Machine-learning estimates for materials that may not exist (not first-principles results):

With ML-r2SCAN, we obtain for Li2B3AsSe2S2 (space group No. 119) an electronic permittivity by r2SCAN of 6.44.
With ML-r2SCAN, we obtain for Cu13Ni7Sn2Pd14 (space group No. 139) a shear modulus of 56 GPa.